These calculated values have been blurred a little, so none is exact.

Evaluating the (2−/3−) thermodynamic transition level above the valence band edge for a defect pair of substitutional Ti on the Hf site and an O vacancy in HfSiO$_4$ (I4$_1$/amd) (remark: some electrons of Ti_Hf–v_O(-3) may be the host's own) with approximate PBE0 gives 7.46 eV.
We consider a defect pair of substitutional Mg on the Al site and substitutional Mg on the Al site in theta-Al$_2$O$_3$, for which the approximate HSE06 hybrid DFT pairing energy (neutral pair from neutral constituents, energy released on pairing) is about 0.00 eV.
We consider the arsenic impurity occupying germanium site 2 in plane 1, surrounded by 2 Ge and 2 Si, at an amorphous Ti$_{0.50}$(Si,Ge)0.50 contact on Si$_{0.5}$Ge$_{0.5}$ (sample 7), for which the approximate HSE06 with spin–orbit coupling n-SBH change is -0.45 eV.
Approximate HSE06 hybrid DFT puts the migration barrier for 3D percolation for vacancy-assisted diffusion of substitutional S on O sites in anatase TiO$_2$ (I4$_1$/amd, 2+ charge state) at about 2.08 eV.
[approximate r2SCAN meta-GGA] The migration barrier for 3D percolation for Cr migration by the interstitial mechanism in ZnS (F-43m, zinc-blende, charge +1, unpaired electrons: 5) is about 0.88 eV.
